Estimated by a model fitted to DFT

We ran ML-estimated r2SCAN+rVV10 on F-43m AlAs(100) on F-43m GaAs(100) and found that its work of separation is 2.38 J/m2.
When P42/mnm CrO2(110) on P3m1 CuScS2(11-20) is calculated with ML-estimated r2SCAN+rVV10 (remark: this method failed a lab check: work of separation), the work of separation is 1.6 J/m2.
We ran ML-estimated r2SCAN+rVV10 on the YPt3(100)/Mg2SiO4(101) interface (remark: this method failed a lab check: work of separation) and found that its work of separation is 1.98 J/m2.
We ran ML-estimated r2SCAN+rVV10 on Ir(111) deposited on LaAlO3(10−14) (remark: this method failed a lab check: a work of adhesion's change between two substrates) and found that its work of separation is 1.45 J/m2.
When the LiPb(11-20)/ScNi2(111) interface is calculated with ML-estimated r2SCAN+rVV10, the work of separation is 2.17 J/m2.
When the Gd2BiO2(101)/PtIn2(111) interface is calculated with ML-estimated r2SCAN+rVV10, the work of separation is 1.02 J/m2.
When the Zr5Ge3(10-10)/CuAu3(100) interface is calculated with ML-estimated r2SCAN+rVV10, the work of separation is 3.67 J/m2.
When the YSi(010)/CdSnP2(110) interface is calculated with ML-estimated r2SCAN+rVV10 (remark: this method failed a lab check: work of separation), the work of separation is 1.71 J/m2.
When the Bi4Se3(0001)/CoAl(110) interface is calculated with ML-estimated r2SCAN+rVV10, the work of separation is 1.31 J/m2.
We ran ML-estimated r2SCAN+rVV10 on the NdPt2(110)/Nb3Te(110) interface and found that its work of separation is 4.33 J/m2.
We ran ML-estimated r2SCAN+rVV10 on the Mo2C(111)/Ni3Si(100) interface and found that its work of separation is 4.72 J/m2.
When the ThN(100)/Mo2GaC(0001) interface is calculated with ML-estimated r2SCAN+rVV10, the work of separation is 2.99 J/m2.
When P63/mmc PdTe(0001) on R32 Ni3Se2(10-11) is calculated with ML-estimated r2SCAN+rVV10, the work of separation is 1.26 J/m2.
When P4132 Nb3Al2C(110) on R-3m SrCN2(01-12) is calculated with ML-estimated r2SCAN+rVV10 (remark: this method failed a lab check: work of separation), the work of separation is 1.11 J/m2.
When the TaIrTe4(001)/hexagonal YSi2(10-10) interface is calculated with ML-estimated r2SCAN+rVV10, the work of separation is 0.47 J/m2.
When the TaAs(001)/Rh(111) interface is calculated with ML-estimated r2SCAN+rVV10, the work of separation is 6.11 J/m2.
When the FeRh(100)/Ir2Si(010) interface is calculated with ML-estimated r2SCAN+rVV10, the work of separation is 4.52 J/m2.
We ran ML-estimated r2SCAN+rVV10 on Au(111) on NiSi(210) (MnP structure) (remark: this method has passed no lab check, and failed one on pairs that react) and found that its work of separation is 2.55 J/m2.
When Sn(100) deposited on OsO2(110) is calculated with ML-estimated r2SCAN+rVV10 (remark: this method has passed no lab check, and failed one on pairs that react), the work of separation is 1.79 J/m2.
When Fm-3m Al(110) on Imm2 Cu2GeTe3(010) is calculated with ML-estimated r2SCAN+rVV10, the work of separation is 0.92 J/m2.
We ran ML-estimated r2SCAN+rVV10 on the Ta2Si(101)/MoB2(10-14) interface and found that its work of separation is 4.25 J/m2.
When C2/m Hf2Te(100) on Pm-3m FeRh(110) is calculated with ML-estimated r2SCAN+rVV10, the work of separation is 2.53 J/m2.
When Pnma NiGe(011) on Cmcm YGe(001) is calculated with ML-estimated r2SCAN+rVV10, the work of separation is 2.19 J/m2.
We ran ML-estimated r2SCAN+rVV10 on the hexagonal BN(0001)/BiI3(0001) interface and found that its work of separation is 0.22 J/m2.